Formula  Symmetry  Theory  Resistivity–mean free path product along the worst axis [×10⁻¹⁶ Ω m²]
Zn2Pt3PdLa2  #156  ML-DFT-r2SCAN  27.2
MgRh3Mo2  Pnnm  ML-DFT-r2SCAN  15.5
La3LuB24  P4/mmm  ML-DFT-r2SCAN  22.6
CuCoHf2Ge2  #156  ML-DFT-r2SCAN  215
Zn3Sc7  #12  ML-DFT-r2SCAN  47.8
Pt4Pd8Al6YLa2  #164  ML-DFT-r2SCAN  28.5
Sc2Pt4SnSi  Amm2  ML-DFT-r2SCAN  54
Hf3Sb10Ir5Au2  C2  ML-DFT-r2SCAN  62
ZnAg2Sb6Ru9  #36  ML-DFT-r2SCAN  48.8
In6Bi  R-3  ML-DFT-r2SCAN  11.5
SrAu11P  C2  ML-DFT-r2SCAN  26.4
Zr4YAs2  #129  ML-DFT-r2SCAN  39.6
Ca5Mg  P4/mmm  ML-DFT-r2SCAN  15.7
NiCuAlMg  #2  ML-DFT-r2SCAN  13.4
Cu2Mg7Ca7Si  #8  ML-DFT-r2SCAN  34.8
La2SrC6  #166  ML-DFT-r2SCAN  21.6